Estimates from a network trained on simulations for known or invented materials.

ML-r2SCAN+rVV10 run on Cu2GeS3 (Pm) finished: reflectivity (450 nm) = 29 %
ML-r2SCAN run on Sr13InCo2Sn6 (P-6m2) finished: reflectivity (450 nm) = 44 %
ML-r2SCAN run on orthorhombic Ta3MoB4 (Amm2) finished: reflectivity (450 nm) = 48 %
ML-r2SCAN run on Y6GaCu2Ge12Pd9 (P-6m2) finished: reflectivity (450 nm) = 48 %
ML-r2SCAN run on rhombohedral SrMg2Ga2Si2Pd (R3) finished: reflectivity (450 nm) = 53 %
ML-r2SCAN run on tetragonal Ti2AgSn2 (P4/mbm) finished: reflectivity (450 nm) = 45 %
ML-r2SCAN run on CaAl5Ag6 (Immm) finished: reflectivity (450 nm) = 67 %
ML-r2SCAN run on orthorhombic Y3Sc3CuSeS (Cmmm) finished: reflectivity (450 nm) = 39 %
ML-r2SCAN run on CaZr2Rh3 (P4/mmm) finished: reflectivity (450 nm) = 38 %
ML-r2SCAN run on monoclinic Zr4Cr2O (C2/m) finished: reflectivity (450 nm) = 51 %
ML-r2SCAN run on rhombohedral Zr4SnS8 (R-3m) finished: reflectivity (450 nm) = 34 %
ML-r2SCAN run on orthorhombic Sr3Ir2Ac3 (Cmcm) finished: reflectivity (450 nm) = 42 %
ML-r2SCAN run on LaSCu11 (Fmmm) finished: reflectivity (450 nm) = 52 %
ML-r2SCAN run on hexagonal Sr3RhAl3Si2 (P-62m) finished: reflectivity (450 nm) = 47 %
ML-r2SCAN run on CaIn2Pd4Pt16Pb2 (P4/mmm) finished: reflectivity (450 nm) = 61 %
ML-r2SCAN run on tetragonal RuMg (P4/nmm) finished: reflectivity (450 nm) = 62 %